Rough figures, taken from calculations and perturbed at random.

The approximate r²SCAN+rVV10 with HSE06 band edges data give the valence offset (film less substrate) for cubic Ge(100) on pyrite-type RuTe2(100) as 1.3 eV.
Question: For the Sr_La-H_i complex in A-La2O3, what is the binding energy (positive if they attract) (Sr_La(-1) + H_i(+1) → Sr_La–H_i(0)) in approximate HSE06? Answer: about 0.49 eV.
Question: For zircon-type ZrSiO4(110) on SiO2(101) [I-42d], what is the valence offset (film less substrate) in approximate r²SCAN+rVV10 with HSE06 band edges? Answer: -0.46 eV.
As for Re migration by the vacancy mechanism in Ru (P63/mmc, hcp, on Ru's site, paired with a vacancy of Ru), the vacancy formation energy with approximate r2SCAN comes out at about 2.68 eV.
Within approximate r2SCAN, the migration barrier (in all three dimensions) for tungsten-vacancy-assisted migration of tungsten-site zinc in W comes to 1.51 eV.
For the work of separation for monoclinic CuAl(001)/orthorhombic Sb2Se3(100) (remark: this method failed a lab check: work of separation), the approximate r²SCAN+rVV10 value is 1.21 J/m².
Next is indium hopping between interstitial positions in cubic C (Fd-3m, No. 227, diamond-cubic, +1 charge state) (remark: In r2SCAN a form with the displaced host atom further from the guest, or the host further rearranged, lies up to 0.6 eV below the lowest compact form; At the highest saddle the closed shell isn't the lowest electronic state; If the spin changes on the way, to 2 unpaired electrons, the barrier in r2SCAN could be as low as 4.68 eV; If the spin changes on the way, to 2 unpaired electrons, the barrier in HSE06 could be as low as 4.81 eV), where approximate HSE06 puts the migration barrier (in all three dimensions) at 5.08 eV.
Approximate HSE06 puts the migration barrier (in all three dimensions) for cobalt hopping between interstitial positions in cubic Cu2O (Pn-3m, No. 224, cuprite, +1 charge state, unpaired electrons: 2) (remark: The search reached its limit of time before it had tried every likely hop, so a lower path is likelier than usual) at 0.48 eV.
Modelling C on O's site next to Ta on Hf's site in HfZrO4 (Pc, an ordered alloy) (remark: some electrons of C_O–Ta_Hf(-5) may be the host's own; some electrons of Ta_Hf(-4) may be the host's own) with approximate HSE06, one finds that the binding energy (positive if they attract) (Fermi level at the conduction band's bottom) is -0.69 eV.
For the metastable transition level above valence band (0/-1) of the Al_Zn-v_S complex in cubic ZnS, approximate r2SCAN yields about 2.0 eV.
Approximate dielectric-dependent hybrid + spin-orbit coupling electron barrier from the first layer into the second for β-In0.25Ga1.75O3/β-Al1.25Ga0.75O3 on β-Ga2O3(010): 1.70 eV.
For the segregation energy at the deepest site of the B impurity in Rh at T = 700 K, approximate r2SCAN yields -1.03 eV.
The table lists the approximate r²SCAN+rVV10 with HSE06 band edges electron barrier for cubic TiC(100) on cubic Sc2O3(100) (remark: this method failed a lab check: a barrier's change between two metals on one substrate) as 2.81 eV.
